Estimates, from a fitted model

For each compound: ML-estimated room-temperature thermal conductivity [W m⁻¹ K⁻¹]; ML-estimated bulk modulus [GPa]
Si0.2As0.8 4.7, 38.3
LiAlSi3O8 3.0, 80
Be2Sm3CoTe9Ga 0.80, 46.4
InTi2SbS7 1.1, 35.5
BeF0.5Cl1.5 3.1, 14.6
Ca2ReO4 3.5, 133
Nb6InTe5 1.9, 68
Mn2AgBi [C222_1] 7.2, 54
Be0.07Cd0.93S 5.1, 63
Sr2IrRuO6 3.1, 179
Mn3Ge2Te6 [P-31c] 1.5, 29.1
Zn0.91Be0.09Se 5.6, 68
Ba6Na9Al5P12 1.5, 38.5
CuCo0.32Sn1.68Te4 0.9, 34.5
Mg0.1Mn0.9CO3 3.8, 112
NaVH4O5 [P21/m] 1.8, 30.7
Sr6Ho2Si4O17 2.0, 106
GePbS2 0.8, 40.8
Si2Al2O7 10, 163
Pr2CoO4 2.7, 134
Ni0.81Cr0.19MoS4 3.7, 41.8
Te0.95Ca0.05O2 1.8, 47.6
EuPt2Bi2 12, 86
In3Fe2Se2I9Cl14 0.62, 12.5